Surrogate-model predictions

## rutile tin dioxide, potassium diffusing interstitially, +1 charge state
estimated DFT (r2SCAN) results
migration barrier: 0.31 eV

## zinc-blende indium phosphide, hydrogen diffusing interstitially, -1 charge state
ML-estimated DFT (r2SCAN) results
migration barrier: 1.08 eV

## 3C-silicon carbide, bismuth diffusing interstitially, -1 charge state
ML-DFT (r2SCAN) results
migration barrier: 1.84 eV

## fcc iridium, vacancy-assisted diffusion of substitutional iodine on iridium sites
ML-estimated DFT (r2SCAN) results
migration barrier: 2.33 eV

## Si2N2O (space group Cmc21), Se migration by the vacancy mechanism, orthorhombic, on N's site, paired with a vacancy of N, charge +2
estimated DFT (r2SCAN) results
migration barrier: 4.45 eV

## bulk 2H-tungsten diselenide, zirconium diffusing interstitially, +2 charge state
estimated hybrid DFT (HSE06) results
migration barrier: 1.86 eV

## zircon-type ZrSiO<sub>4</sub>, tellurium diffusing interstitially, +2 charge state
estimated DFT (r2SCAN) results
migration barrier: 0.75 eV

## ZrO2 (space group P42/nmc), Bi migration by the interstitial mechanism, tetragonal, charge +5
estimated DFT (r2SCAN) results
migration barrier: 2.68 eV

## zinc-blende boron arsenide, molybdenum diffusing interstitially, +3 charge state
ML-predicted hybrid DFT (HSE06) results
migration barrier: 2.89 eV

## GeO2 (space group P42/mnm), Br migration by the interstitial mechanism, rutile, charge +3
ML-estimated DFT (r2SCAN) results
migration barrier: 1.38 eV

## rhombohedral yttrium oxyfluoride, arsenic diffusing interstitially, +3 charge state
ML-predicted DFT (r2SCAN) results
migration barrier: 1.8 eV

## zinc-blende cadmium telluride, sulfur diffusing interstitially, -2 charge state
ML-predicted hybrid DFT (HSE06) results
migration barrier: 1.09 eV

## α-quartz silica, barium diffusing interstitially, +2 charge state
estimated DFT (r2SCAN) results
migration barrier: 0.42 eV

## rutile titanium dioxide, iron diffusing interstitially, neutral
estimated DFT (r2SCAN) results
migration barrier: 0.77 eV

## diamond-cubic germanium, chromium diffusing interstitially, +3 charge state
ML-hybrid DFT (HSE06) results
migration barrier: 0.95 eV

## fluorite-type calcium fluoride, nitrogen diffusing interstitially, +3 charge state
surrogate hybrid DFT (HSE06) results
migration barrier: 0.91 eV

## rock-salt titanium carbide, vacancy-assisted diffusion of substitutional phosphorus on carbon sites
surrogate DFT (r2SCAN) results
migration barrier: 4.42 eV

## Ga2O3 (space group C2/m), Cu migration by the vacancy mechanism, β-phase, on Ga's site, paired with a vacancy of Ga, charge -4
surrogate DFT (r2SCAN) results
migration barrier: 1.92 eV

## MgO (space group Fm-3m), Nb migration by the interstitial mechanism, rock-salt, charge +2
ML-estimated hybrid DFT (HSE06) results
migration barrier: 1.69 eV

## ordered zinc-blende SiGe, vanadium diffusing interstitially, +3 charge state
ML-predicted DFT (r2SCAN) results
migration barrier: 1.3 eV

## rhombohedral lithium tantalate, silicon diffusing interstitially, +4 charge state
ML-hybrid DFT (HSE06) results
migration barrier: 2.53 eV

## bixbyite indium oxide, vacancy-assisted diffusion of substitutional gallium on indium sites, -3 charge state
ML-estimated DFT (r2SCAN) results
migration barrier: 2.16 eV

## zinc-blende gallium phosphide, vacancy-assisted diffusion of substitutional nitrogen on phosphorus sites, +1 charge state
estimated DFT (r2SCAN) results
migration barrier: 2.83 eV

## ordered zinc-blende InGaAs<sub>2</sub>, hafnium diffusing interstitially, neutral
estimated DFT (r2SCAN) results
migration barrier: 1.13 eV